At the ML-DFT (r2SCAN) level, the strontium molybdenum oxide SrMo₂O₆ (P4/m) shows a predicted E_gap of 0.00 eV.

According to ML-DFT (r2SCAN), Sr3GaRhO6 (R-3c) has a directionally averaged lattice thermal conductivity κ_l at room temperature for a monoisotopic composition (Peierls–Boltzmann equation, r2SCAN) of 4.1 W/(m K).

According to ML-DFT (r2SCAN), the manganese platinum carbide Mn₂Pt₆C (Fm-3m) has an unscreened plasma frequency of 3.17 eV.

At the ML-DFT (r2SCAN) level, K₃Na₁₂Y₁₀Sc₅S₃₀ (C2/c) shows a predicted E_gap of 2.38 eV.

According to ML-r²SCAN+rVV10, an Ag(001)/NiSi(111) (MnP type) stack (remark: this method failed a lab check) has a separation work of 2.21 J/m².

At the ML-r²SCAN+U and HSE06 level, the barium gallium titanium oxide BaGa₂Ti₂O₈ (I4₁/acd) shows a high-frequency dielectric constant ε_∞ of 4.00.

At the ML-r²SCAN+rVV10 level, Y₆As₂PTe₃ (Cm) shows a predicted E_gap of 0.00 eV.

According to ML-r²SCAN+rVV10 with HSE06 band edges, monolayer TiS3 on Os(10-10) (remark: this method failed a lab check) has a Schottky barrier Φ_n of 0.08 eV.